This document contains no calculations or measurements, only machine-learned estimates of what each named method would give. Some random noise has been added.

Based on ML-r2SCAN, the bulk-to-interface segregation energy for one Zn atom in an interstitial position at the interface that Si(110) forms with Ti3Pt5 (remark: an idealized interface) is estimated at -2.07 eV.
For a system consisting of Cl at an interstitial site at the FeB4/SiGe(001) interface (remark: an idealized interface), the ML-r2SCAN best-site segregation energy (interface minus semiconductor interior) is about -2.51 eV.
ML-r2SCAN puts the interface segregation energy for an interface between PtGa2 and SiGe(110) containing substitutional P (remark: an idealized interface) at -1.3 eV.
Next is a single Fe interstitial at the interface of Ca5Ge3 on SiGe(001) (remark: an idealized interface), where ML-r2SCAN puts the minimum segregation energy (interface minus semiconductor interior, at the most favourable site) at -0.60 eV.
The short answer is that the ML-r2SCAN segregation energy (minimum dopant energy over interface sites minus its energy within the semiconductor) for a substitutional N atom located at the Si(001)/amorphous Mg0.8Al0.2O1.1 boundary (remark: an idealized interface; a learned potential made the glass) is -1.9 eV.
ML-r2SCAN interfacial dopant segregation energy for a substitutional N atom at the boundary between SiGe(001) and a film of ZrNi2Ga (relaxed from COD 1522464) (remark: an idealized interface): -2.6 eV.
[ML-r2SCAN] The bulk-to-interface transfer energy (dopant energy at the best interface site minus that in the semiconductor) for a single Ti interstitial at the interface between La5Si3 and Si(001) (remark: an idealized interface) is -1.3 eV.
Checked the ML-r2SCAN segregation energy per atom (most stable interface position minus a position inside the semiconductor) for the Ta_i defect at the interface of Si(111) with an overlayer of HfGe (remark: an idealized interface) and got about -3.9 eV.
